Machine-learning estimates, not calculations

Au at a site normally held by C as a nearest neighbour of P at a site normally held by C in 4H-SiC (P63mc) was studied in ML-predicted HSE06 (remark: shallow levels aren't counted), where its position of the +1/0 level above the VBM equals 1.17 eV.

Within ML-r2SCAN, Ti_i in the +1 charge state in monoclinic HfO2 is found to have a migration barrier of 2.77 eV.

Within surrogate HSE06, Fe on Si's site next to interstitial F in α-quartz SiO2 (P3221) (remark: shallow levels aren't counted) is found to have a ε(+1/0) referenced to the valence band edge of 0.36 eV.

Within estimated HSE06, interstitial Ag atoms [+2] in Al2O3 (θ-phase) is found to have a migration enthalpy of 0.48 eV.